Estimates, from a fitted model

Columns: ML-estimated volume per atom [Å³]; ML-estimated thermal conductivity k [W/(m K)]; ML-estimated shear modulus [gigapascals]; ML-estimated melting temperature [kelvin]; ML-estimated formation enthalpy [eV/atom]
Pb₂.₄₇Sn₀.₅₃O₄ | 17.09, 1.2, 26, 1078, -1.30
N₆O₅Si₅ | 12.91, 21, 57, 1279, -1.69
BaCeO₆Si₂ | 14.72, 2.0, 44, 1869, -3.45
Cs₃EuI₆ | 52.0, 0.65, 4.7, 847, -1.68
YbNiGe | 17.26, 13, 43, 1477, -0.72
EuSnB2O6 (R3c) | 11.63, 6.0, 54, 1601, -2.71
Br₄Ga₆O₂ | 24.4, 1.9, 14, 699, -1.14
CMn₆Tc₆ | 12.60, 14, 110, 1764, -0.06
Br₇Sm₆ | 30.9, 1.1, 16, 1288, -1.69
Ag₃B₆BrO₁₀ | 11.34, 2.2, 44, 1136, -2.04
Cl₂Cr₂Cu₃O₈Pb | 15.42, 1.7, 21, 1057, -1.31
ClEu₂F₇Mg₂ (P2₁/m) | 14.62, 2.2, 34, 1346, -3.85
Cd₂H₅C₂S₂As₅O₈ | 14.69, 1.1, 13, 641, -0.83
MgO₄Rb₂Ti | 17.35, 1.7, 25, 1525, -2.76
Bi₂O₇SrTb₂ | 15.76, 1.1, 43, 1605, -2.63
YFe2IO4 (P4/mmm) | 15.40, 4.3, 37, 1670, -2.18